Estimated by a model fitted to DFT

cubic zinc monoselenide, cobalt–hydrogen defect pair (Co_i–H_i); estimated HSE06 (remark: shallow levels aren't counted); (+2/0) thermodynamic transition level above the valence band edge 1.17 eV
rhombohedral LaAlO3 (R-3c), Ca on La's site next to Sn on La's site; ML-HSE06 (remark: shallow levels aren't counted); (+1/0) thermodynamic transition level above the valence band edge 0.26 eV
zinc-blende gallium(III) antimonide (#216), Nb_i diffusion, q = +1; estimated r2SCAN; migration barrier 1.12 eV
monoclinic indium gallium zinc oxide (#10), sodium–phosphorus defect pair (Na_Zn–P_Zn), alloy in an ordered configuration; estimated HSE06; complex binding energy (positive = bound) for n-type limit, E_F = E_c 0.63 eV
diamond-cubic germanium (#227), manganese–titanium defect pair (Mn_Ge–Ti_Ge); surrogate HSE06; complex binding energy (positive = bound) for neutral defects 0.3 eV
diamond cubic Si (Fd-3m), Sc on Si's site next to interstitial N; ML-HSE06 (remark: shallow levels aren't counted); donor ionization energy (+1/0) 1 eV
alpha-tin(II) oxide (#129), germanium–iron defect pair (Ge_Sn–Fe_i); surrogate HSE06 (remark: shallow levels aren't counted); (+2/+1) thermodynamic transition level below the conduction band edge 0.08 eV
bulk 2H-tungsten(IV) selenide (#194), In_i diffusion, q = +1; surrogate r2SCAN; migration barrier 1.57 eV
MgO (Fm-3m), Al on Mg's site next to In on Mg's site; ML-estimated HSE06; complex binding energy (positive = bound) for neutral defects 0.43 eV
alpha-quartz SiO2 (P3221), N on O's site next to Se on O's site; estimated HSE06 (remark: shallow levels aren't counted); (+1/0) thermodynamic transition level above the valence band edge 2.97 eV
alpha-aluminum(III) oxide, tin–hydrogen defect pair (Sn_Al–H_i); surrogate HSE06 (remark: shallow levels aren't counted); acceptor ionization energy (0/-1) 6.48 eV
cubic diamond (carbon), vacancy–chromium defect pair (V_C–Cr_i); surrogate HSE06; complex binding energy (positive = bound) for p-type limit, E_F = E_v 4.34 eV
tetragonal strontium titanium trioxide (#140), niobium–carbon defect pair (Nb_Sr–C_i); ML-predicted HSE06; complex binding energy (positive = bound) for (Nb_Sr-C_i)^{+5} formed from Nb_Sr^{+3} + C_i^{+2} 0.83 eV
molybdenite (moly disulfide) (#194), carbon–calcium defect pair (C_S–Ca_Mo); surrogate HSE06; complex binding energy (positive = bound) for neutral defects 1.43 eV
tetragonal hafnium(IV) silicate (#141), tin–tungsten defect pair (Sn_Si–W_Si); estimated HSE06; complex binding energy (positive = bound) for n-type limit, E_F = E_c -1.23 eV
bixbyite diindium trioxide, tellurium–vacancy defect pair (Te_O–V_In); ML-predicted HSE06 (remark: shallow levels aren't counted); (+3/+1) thermodynamic transition level above the valence band edge 1.5 eV
bixbyite yttrium sesquioxide (#206), Ge_i diffusion, q = +2; ML-r2SCAN; migration barrier 1.45 eV
ZnS (F-43m), Ge migration by the interstitial mechanism, zinc-blende, charge 0; estimated r2SCAN; migration barrier 0.78 eV
wurtzite AlN (P63mc), interstitial H next to interstitial Li; ML-estimated HSE06 (remark: shallow levels aren't counted); (+2/0) thermodynamic transition level above the valence band edge 2.59 eV
zinc-blende SiGe (F-43m), Pd on Si's site next to interstitial H, an ordered alloy; ML-HSE06; complex binding energy (positive = bound) for p-type limit, E_F = E_v 0.52 eV
wurtzite GaN (P63mc), Be on Ga's site next to Ga on N's site; surrogate HSE06 (remark: shallow levels aren't counted); (+4/+3) thermodynamic transition level above the valence band edge 0.02 eV
zinc-blende InP (F-43m), P on In's site next to interstitial Cu; ML-predicted HSE06; complex binding energy (positive = bound) for E_F = E_v + E_g/2 0 eV
cubic boron nitride (#216), carbon–fluorine defect pair (C_B–F_N); estimated HSE06 (remark: shallow levels aren't counted); acceptor ionization energy (0/-1) 4.54 eV
rutile titanium(IV) oxide (#136), Mn_i diffusion, q = +2; ML-predicted r2SCAN; migration barrier 1.03 eV